| Formula | System | Theory | Heat of solution from its element [eV] |
|---|---|---|---|
| W | dilute Si solute | ML-r2SCAN | 0.53 |